Output of a DFT surrogate for possibly hypothetical materials (not simulated directly)

## In0.4375Ga0.5625P/InN on GaP(110)
ML-HSE06 with spin–orbit coupling results
remark: this method failed a lab check
valence band discontinuity ΔE_v (positive if higher in In0.4375Ga0.5625P): -0.6 eV